Estimated by a model fitted to DFT

| Formula | Symmetry | Case | Functional | Result |
|---|---|---|---|---|
| Y2O3 | Ia-3 | +1 state of diffusing As interstitials, bixbyite | ML-predicted r2SCAN | migration barrier 1.11 eV |
| HfO2 | Pca21 | N interstitial carrying total charge +5, polar orthorhombic | estimated r2SCAN | diffusion barrier 1.34 eV |
| fluorite CaF2 | - | mobile interstitial Pd with charge +2 | estimated r2SCAN | rate-limiting migration barrier 2.09 eV |
| SnO2 | P42/mnm | Cd(i) carrying total charge +2, rutile | surrogate r2SCAN | migration barrier 0.17 eV |
| BAs | - | mobile interstitial N, q = 0, zinc-blende | ML-estimated r2SCAN | long-range migration barrier 1.49 eV |
| SiC | - | Mo_Si bound to a nearest-neighbour Si vacancy with charge -2, 4H | ML-estimated r2SCAN | migration barrier 3.86 eV |
| Cu2O | Pn-3m | K migration by the interstitial mechanism, cuprite, charge +1 | surrogate HSE06 | diffusion barrier 0.28 eV |
| GeO2 | - | interstitial As in the +5 charge state, rutile | ML-predicted HSE06 | migration energy 1.31 eV |
| TiO2 | - | Ni in interstitial configuration with charge +3, anatase | ML-HSE06 | diffusion barrier 0.92 eV |
| silicon | - | Cr on interstitial sites with charge +3 | surrogate HSE06 | migration barrier 1.29 eV |
| LiTaO3 | R3c | H on interstitial sites in charge state -1, rhombohedral | estimated r2SCAN | hopping barrier for long-range diffusion 0.71 eV |
| ZnTe | F-43m | Zr migration by the interstitial mechanism, zinc-blende, charge 0 | ML-estimated r2SCAN | migration barrier 1.36 eV |
| TiC | Fm-3m | Pt hopping via vacancies, rock-salt, on Ti's site, paired with a vacancy of Ti | estimated r2SCAN | rate-limiting migration barrier 5.21 eV |
| ZrO2 | P21/c | vanadium migration by the interstitial mechanism, monoclinic, charge +1 | ML-DFT-r2SCAN | migration barrier 2.65 eV |
| garnet Y3Al5O12 | - | As_i in charge state +5 | ML-predicted HSE06 | migration barrier 1.83 eV |
| MgO | Fm-3m | interstitially diffusing N [0], rock-salt | surrogate HSE06 | diffusion barrier 1.69 eV |